Within ML-HSE06, SrCrF5 in C2/c, monoclinic is found to have an estimated band gap of 5.07 eV. Within ML-HSE06, Li13P4N10Cl3 in Fm-3m, cubic is found to have an estimated band gap of 4.88 eV. Within ML-HSE06, Zr3AgN in I422, tetragonal is found to have an estimated band gap of 0.00 eV. Within ML-HSE06, Tb4Co3O10 in C2221, orthorhombic (remark: 4f levels left out) is found to have an estimated band gap of 1.30 eV. Sr2Mg3As2O2 in I4/mmm, tetragonal was studied in ML-HSE06, where its estimated band gap equals 2.15 eV. Within ML-DD-RSH-CAM with spin-orbit coupling, Sr2ScTaS6 in P21/c, monoclinic is found to have an estimated band gap of 1.93 eV. Within ML-HSE06, Zn2Ge4CF16 in Imm2, orthorhombic is found to have an estimated band gap of 5.21 eV. FrFeSe2 in C2/c, monoclinic was studied in ML-HSE06, where its estimated band gap equals 2.15 eV.